Rough figures, taken from calculations and perturbed at random

Formula; Symmetry; System; Theory; Remark; Result
wurtzite AlN; -; vacancy left by a missing N atom next to Zr substituting for Al; approximate HSE06; -; ε(+3/+2) measured down from the conduction band edge 4.63 eV
α-Al2O3; R-3c; complex of a C_O substitution and a vacant O site; approximate HSE06; "C_O–v_O(+5) can rearrange into a lower defect; C_O–v_O(+5) may not be converged; C_O–v_O(+4) may not be converged"; transition level below conduction band (+5/+4) 6.99 eV
monoclinic HfO2; -; Sr_Hf substitutional defect in the first coordination shell of Sr occupying one Hf site; approximate HSE06; "the host may rearrange around Sr_Hf–Sr_Hf(0); the host may rearrange around Sr_Hf–Sr_Hf(-2)"; ε(0/-2) measured down from the conduction band edge 4.39 eV
zircon, ZrSiO4; -; H_i defect immediately neighbouring substitutional F on the O site; approximate HSE06; -; energy of the -1/-2 transition below the conduction band bottom 0.49 eV